Machine-learning estimates, not calculations

When a complex of Sn at a site normally held by Hf and Re at a site normally held by Hf at nearest-neighbour separation in m-HfO2 is calculated with surrogate HSE06 (remark: shallow levels aren't counted), the location of ε(+1/0) above the valence band edge is 3.77 eV.
We ran ML-HSE06 on Cu migration by the vacancy mechanism in InP (F-43m) (zinc-blende, on In's site, paired with a vacancy of In, charge -5) and found that its migration barrier is 1.79 eV.
We ran estimated HSE06 on a Ga atom occupying a Zn site next to P in place of one Zn atom in InGaZnO4 (P2/m) (an ordered alloy) and found that its energy lowering upon pairing, Ga_Zn(+1) + P_Zn(+1) → Ga_Zn–P_Zn(+2) is -0.21 eV.
When the Si-on-Zn substitution and the Na_Zn substitutional defect on neighbouring sites in zinc-blende ZnSe (F-43m) is calculated with estimated HSE06, the energy lowering upon pairing, Na_Zn(-1) + Si_Zn(+2) → Na_Zn–Si_Zn(+1) is 0.88 eV.
We ran ML-estimated HSE06 on the Se_O-Co_i complex in β-Ga2O3 (C2/m) (remark: shallow levels aren't counted) and found that its transition level above valence band (+2/+1) is 2.54 eV.
We ran ML-predicted r2SCAN on vacancy-mediated Fe diffusion in TiO2 (I41/amd) (anatase, on Ti's site, paired with a vacancy of Ti, charge -4) and found that its hopping barrier for long-range diffusion is 2.13 eV.
We ran ML-HSE06 on Cl on O's site next to Y on Al's site in θ-Al2O3 (remark: shallow levels aren't counted) and found that its thermodynamic +1/-1 level above the valence band is 6.23 eV.
We ran ML-estimated HSE on a vanadium interstitial defect paired with an Ag substitutional on C in 4H-silicon carbide and found that its pairing energy ((Ag_{C}-vanadium_{i})⁰ formed from Ag_{C}⁻ + vanadium_{i}⁺, energy released on pairing) is 3.01 eV.
We ran ML-predicted HSE06 on the Lu_Zr-N_O complex in monoclinic ZrO2 and found that its reaction energy gain for Lu_Zr(-1) + N_O(+4) → Lu_Zr–N_O(+3) is 1 eV.
We ran estimated HSE06 on an Al atom occupying an In site paired with Na substituting for In in bixbyite In2O3 (remark: shallow levels aren't counted) and found that its +1/0 level relative to the VBM is 0.62 eV.
When F on O's site next to interstitial Cl in MgO (Fm-3m) is calculated with ML-HSE06 (remark: shallow levels aren't counted), the +1/0 thermodynamic level (from VBM) is 3.3 eV.
We ran ML-estimated HSE06 on the first-neighbour pair formed by the C_i defect and an interstitial Co atom in silicon and found that its binding energy with pair and constituents neutral is 1.56 eV.
When a complex of calcium replacing an aluminum atom and phosphorus on the nitrogen site in wurtzite AlN is calculated with ML-estimated HSE06 (remark: shallow levels aren't counted), the +4/+3 thermodynamic level (from VBM) is 0.63 eV.
We ran estimated HSE06 on interstitial Sb atoms in charge state -1 in rutile GeO2 and found that its migration energy is 1.11 eV.
We ran surrogate HSE06 on Mg at a site normally held by Be and the Ca_Be substitutional defect side by side in wurtzite BeO (P63mc) (remark: shallow levels aren't counted) and found that its position of the 0/-2 level above the VBM is 8.59 eV.
When a nearest-neighbor pair of P substituting for O and substitutional As on the Si sublattice in low quartz (SiO2) is calculated with estimated HSE06 (remark: shallow levels aren't counted), the transition level above valence band (+1/0) is 2.57 eV.